Machine-learning estimates for known or invented materials (not calculations):

hexagonal Na2S2 (10-10) [No. 189] (from the bulk band edges) was studied in ML-r²SCAN, where its ionization potential equals 4.00 eV.
Within ML-r²SCAN, the (0001) surface of LiAuGa2O4 [P-3m1] (from the bulk band edges) is found to have an ionization potential of 3.49 eV.
rhombohedral SrLaAsTe (10-14) [No. 160] (from the bulk band edges) was studied in ML-r2SCAN+rVV10, where its ionization potential equals 4.31 eV.
orthorhombic Na8Hf4Si3GeO20 (015) [No. 71] (from the bulk band edges) was studied in ML-HSE06, where its ionization potential equals 6.55 eV.
triclinic ZnAuF5 (1-11) [No. 2] (from the bulk band edges) was studied in ML-r²SCAN, where its ionization potential equals 8.95 eV.
The (100) surface of NaBH4 [Pnma] (from the bulk band edges) was studied in ML-HSE06, where its ionization potential equals 8.26 eV.
tetragonal FePS (100) [No. 107] (from the bulk band edges) was studied in ML-HSE06, where its ionization potential equals 5.86 eV.
tetragonal SrZn3Se4 (110) [No. 121] (from the bulk band edges) was studied in ML-r²SCAN, where its ionization potential equals 5.28 eV.
cubic KCu2PSe4 (100) [No. 198] (from the bulk band edges) was studied in ML-r2SCAN+rVV10, where its ionization potential equals 4.86 eV.
Within ML-HSE06, orthorhombic SrBr2 (100) [No. 62] (from the bulk band edges) is found to have an ionization potential of 7.92 eV.
The (11-21) surface of Sr3Si6O12N2 [P-3] (from the bulk band edges) was studied in ML-HSE06, where its ionization potential equals 7.75 eV.
Within ML-HSE06, trigonal InGa3N4 (10-10) [No. 156] (from the bulk band edges) is found to have an ionization potential of 5.85 eV.
cubic Mg2Ge (211) [No. 225] (from the bulk band edges) was studied in ML-r²SCAN, where its ionization potential equals 3.72 eV.
triclinic Li16Ta2OP8 (-111) [No. 1] (from the bulk band edges) was studied in ML-r²SCAN, where its ionization potential equals 4.05 eV.
Within ML-r2SCAN+U, orthorhombic CaMn2F6 (001) [No. 68] (from the bulk band edges) is found to have an ionization potential of 6.27 eV.
monoclinic Ga(SeH)Se (010) [No. 9] (from the bulk band edges) was studied in ML-HSE06, where its ionization potential equals 6.28 eV.